Calculated results with some random noise added

cubic Y2O3 (Ia-3), F_O-Hf_Y complex | approximate HSE06 | association energy (energy cost of separating the pair) for (F_O–Hf_Y)^{2-} formed from F_O^{-} + Hf_Y^{-}: -0.14 eV
m-HfO2, Sc_Hf-Ti_Hf complex | approximate HSE06 | association energy (energy cost of separating the pair) for (Sc_Hf–Ti_Hf)^{-} formed from Sc_Hf^{-} + Ti_Hf^{0}: -0.36 eV
wurtzite GaN, Al_Ga-Be_Ga complex | approximate HSE06 | association energy (energy cost of separating the pair) for neutral defects: -0.26 eV
zinc-blende BAs, V_As-H_i complex | approximate HSE06 (remark: v_As–H_i(-1) can rearrange into a lower defect; v_As–H_i can rearrange into a lower defect; v_As(0) can rearrange into a lower defect) | association energy (energy cost of separating the pair) for (V_As–H_i)^{-} formed from V_As^{0} + H_i^{-}: 4.35 eV
bixbyite In2O3, Sn_In-H_i complex | approximate HSE06 | association energy (energy cost of separating the pair) for Fermi energy at mid-gap: -0.5 eV
Ge-I, H_i-O_i complex | approximate HSE06 | association energy (energy cost of separating the pair) for (H_i–O_i)^{+} formed from H_i^{+} + O_i^{0}: 1.14 eV
β-Ga2O3 (C2/m), C on O's site next to Cl on O's site | approximate HSE06 (remark: C_O–Cl_O(+5) may not be converged; the host may rearrange around C_O–Cl_O(+5)) | association energy (energy cost of separating the pair) for (C_O–Cl_O)^{5+} formed from C_O^{4+} + Cl_O^{+}: -0.96 eV
Si-I, P_Si-Zn_Si complex | approximate HSE06 | association energy (energy cost of separating the pair) for (P_Si–Zn_Si)^{-} formed from P_Si^{+} + Zn_Si^{2-}: 1.52 eV
wurtzite AlN (P63mc), B on Al's site next to Ge on Al's site | approximate HSE06 | association energy (energy cost of separating the pair) for (B_Al–Ge_Al)^{-} formed from B_Al^{0} + Ge_Al^{-}: 1.01 eV
ZrHfO4 (Pc), Al_Zr-La_Zr complex, ordered alloy | approximate HSE06 (remark: the host may rearrange around Al_Zr–La_Zr(0)) | association energy (energy cost of separating the pair) for (Al_Zr–La_Zr)^{0} formed from Al_Zr^{0} + La_Zr^{0}: 1.3 eV
alpha-quartz SiO2 (P3221), F on O's site next to P on Si's site | approximate HSE06 | association energy (energy cost of separating the pair) for Fermi energy at mid-gap: 0.61 eV
monoclinic ZrO2 (P21/c), C on O's site next to Sr on Zr's site | approximate HSE06 | association energy (energy cost of separating the pair) for (C_O–Sr_Zr)^{2-} formed from C_O^{0} + Sr_Zr^{2-}: 0.32 eV
2H-MoS2, F_S-Ti_Mo complex | approximate HSE06 | association energy (energy cost of separating the pair) for Fermi energy at the conduction band edge: 0.53 eV
hexagonal La2O3, Ge_La-V_La complex | approximate HSE06 (remark: the host may rearrange around Ge_La–v_La(+1); Ge_La–v_La can rearrange into a lower defect; the host may rearrange around v_La(0)) | association energy (energy cost of separating the pair) for (Ge_La–V_La)^{+} formed from Ge_La^{+} + V_La^{0}: 1.21 eV
zinc-blende SiGe (F-43m), P on Ge's site next to Sb on Si's site, an ordered alloy | approximate HSE06 | association energy (energy cost of separating the pair) for (P_Ge–Sb_Si)^{+} formed from P_Ge^{+} + Sb_Si^{+} + e⁻: 0.14 eV
beta-Si3N4 (P63/m), Al on Si's site next to C on Si's site | approximate HSE06 | association energy (energy cost of separating the pair) for neutral defects: 0.77 eV
argutite (GeO2), Ga_Ge-Sb_Ge complex | approximate HSE06 | association energy (energy cost of separating the pair) for neutral defects: 3.65 eV
ZnGaInO4 (P2/m), Al_Zn-N_O complex, ordered alloy | approximate HSE06 | association energy (energy cost of separating the pair) for (Al_Zn–N_O)^{0} formed from Al_Zn^{+} + N_O^{-}: 0.39 eV
4H-SiC (P63mc), P on Si's site next to a vacancy of Si | approximate HSE06 (remark: P_Si–v_Si(+1) can rearrange into a lower defect; P_Si–v_Si can rearrange into a lower defect; v_Si can rearrange into a lower defect) | association energy (energy cost of separating the pair) for (P_Si–V_Si)^{+} formed from P_Si^{+} + V_Si^{0}: -0.11 eV
rock-salt MgO, Ga_Mg-Li_Mg complex | approximate HSE06 | association energy (energy cost of separating the pair) for neutral defects: 6.15 eV
alpha-Al2O3 (R-3c), Mg_Al-Cu_i complex | approximate HSE06 (remark: Mg_Al–Cu_i(+2) can rearrange into a lower defect; Mg_Al–Cu_i can rearrange into a lower defect) | association energy (energy cost of separating the pair) for (Mg_Al–Cu_i)^{2+} formed from Mg_Al^{-} + Cu_i^{3+}: 1 eV
hexagonal BN, Si_B-V_B complex | approximate HSE06 (remark: Si_B–v_B(-3) may not be converged; v_B can rearrange into a lower defect) | association energy (energy cost of separating the pair) for (Si_B–V_B)^{3-} formed from Si_B^{-} + V_B^{2-}: 1.43 eV
cubic GaAs, B_Ga-Si_As complex | approximate HSE06 (remark: B_Ga–Si_As(-1) can rearrange into a lower defect) | association energy (energy cost of separating the pair) for neutral defects: -0.08 eV
2H-WSe2 (P63/mmc), Cl on Se's site next to Mo on W's site | approximate HSE06 | association energy (energy cost of separating the pair) for (Cl_Se–Mo_W)^{0} formed from Cl_Se^{0} + Mo_W^{0}: 0.47 eV
HfSiO4 (I41/amd), V_O-V_Si complex | approximate HSE06 (remark: v_O–v_Si can rearrange into a lower defect; v_Si(0) can rearrange into a lower defect; v_Si can rearrange into a lower defect) | association energy (energy cost of separating the pair) for neutral defects: 6.32 eV
wurtzite ZnO, N_O-Zn_i complex | approximate HSE06 (remark: the host may rearrange around N_O(+3)) | association energy (energy cost of separating the pair) for Fermi energy at the valence band edge: -1.39 eV
3C-GaP, N_P-H_i complex | approximate HSE06 | association energy (energy cost of separating the pair) for (N_P–H_i)^{0} formed from N_P^{0} + H_i^{0}: 1.3 eV
anatase TiO2 (I41/amd), Y on Ti's site next to Y on Ti's site | approximate HSE06 | association energy (energy cost of separating the pair) for Fermi energy at mid-gap: 0.03 eV
CuAu-I ordered GaInAs2, Sn_In-V_As complex, ordered alloy | approximate HSE06 | association energy (energy cost of separating the pair) for neutral defects: 0.16 eV